Machine-learning estimates, not calculations

When interstitial C [-2] in Si3N4 in P63/m (β-phase) is calculated with surrogate r2SCAN, the hopping barrier for long-range diffusion is 1.17 eV.

We ran estimated r2SCAN on interstitially diffusing W in the +2 charge state in CdTe (zinc-blende) and found that its migration energy is 1.08 eV.

We ran ML-estimated r2SCAN on Ba_Ge with a neighbouring V_Ge, q = -6 in GeO2 (rutile) and found that its long-range migration barrier is 2.69 eV.

When diffusing Nb interstitials [+2] in SiO2 in P3221 (α-quartz) is calculated with ML-predicted r2SCAN, the energy barrier for diffusion (excluding formation) is 0.85 eV.

When vacancy-assisted Nb on Mg sites (with V_Mg) in the +1 charge state in rock-salt MgO is calculated with ML-predicted r2SCAN, the migration barrier is 3.4 eV.

We ran ML-DFT (r2SCAN) on interstitial vanadium diffusion in bixbyite Sc2O3 (q=+3) and found that its migration barrier is 1.87 eV.

We ran estimated HSE06 on interstitial Sr diffusion in CaF2 in Fm-3m (fluorite-type, charge +2) and found that its migration barrier is 2.39 eV.

When strontium migration by the vacancy mechanism in BAs in F-43m (zinc-blende, on B's site, paired with a vacancy of B, charge +2) is calculated with surrogate r2SCAN, the kinetic barrier to long-range diffusion is 3.66 eV.

We ran ML-predicted r2SCAN on Te_N + V_N complex, q = +2 in wurtzite GaN and found that its energy barrier for diffusion (excluding formation) is 4.35 eV.

When the +3 state of Sc atom at an interstitial site in monoclinic ZrO2 is calculated with ML-estimated HSE06, the migration enthalpy is 2.26 eV.

We ran ML-estimated r2SCAN on the 0 state of the interstitial Zr atom in zinc-blende ZnTe and found that its diffusion barrier is 1.35 eV.

We ran ML-estimated r2SCAN on the Br_As–V_As complex, q = +3 in AlAs in F-43m (zinc-blende) and found that its migration barrier is 2.39 eV.